Machine-learning estimates, not calculations

ZrN(100) deposited on NiSb(10-10) was studied in ML-estimated r²SCAN+rVV10, where its work of interfacial separation equals 1.42 J m-2. TbMg(100) deposited on HfIr3(100) was studied in ML-estimated r²SCAN+rVV10, where its work of interfacial separation equals 4.94 J m-2. Zn(0001) on a Ti-terminated Ti2SnC(0001) substrate was studied in ML-estimated r²SCAN+rVV10 (remark: this method has passed no lab check, and failed one on pairs that react), where its work of separation (WoS) equals 3.3 J m-2. Pnma Ir3Si4(100) on P63/m Si3N4(10-10) was studied in ML-estimated r²SCAN+rVV10 (remark: this method failed a lab check: work of separation), where its work of interfacial separation equals 2.76 J m-2. Within ML-estimated r²SCAN+rVV10, P6/mmm CoSn(20-21) on Fm-3m CoSi2(110) is found to have a work of interfacial separation of 2.76 J m-2. PbClF(001) deposited on MgH2(100) was studied in ML-estimated r²SCAN+rVV10, where its work of interfacial separation equals 0.3 J m-2. Within ML-estimated r²SCAN+rVV10, NdTe(100) deposited on SrSe(100) (remark: this method failed a lab check: work of separation) is found to have a work of interfacial separation of 0.89 J m-2. Within ML-estimated r²SCAN+rVV10, PtS(110) deposited on InI(001) is found to have a work of interfacial separation of 1.15 J m-2. Within ML-estimated r²SCAN+rVV10, I4/mmm NbPd3(101) on P63/mmc Li3As(10-10) (remark: this method failed a lab check: work of separation) is found to have a work of interfacial separation of 2.08 J m-2. Within ML-estimated r²SCAN+rVV10, ZrSi(010) deposited on GaP(100) (remark: this method failed a lab check: work of separation) is found to have a work of interfacial separation of 1.93 J m-2. Al3Sc(111) on a CaMoO4(112) substrate was studied in ML-estimated r²SCAN+rVV10 (remark: this method failed a lab check: a work of adhesion's change between two substrates), where its work of separation (WoS) equals 0.94 J m-2. Pnma SrNbO3(100) on P4/nmm SmSF(001) was studied in ML-estimated r²SCAN+rVV10 (remark: this method failed a lab check: work of separation), where its work of interfacial separation equals 1.51 J m-2.